Estimates for ideal, clean interfaces

Calculations on Pd(111) on TiSi2(111) (C54 structure) with estimated r2SCAN+rVV10 (remark: this method has passed no lab check, and failed one on pairs that react) yield a work of separation of 3.97 J/m².
With estimated r2SCAN+rVV10, we obtain for Fm-3m Pb(111) on C2/m CoGe(100) a work of separation of 1.59 J/m².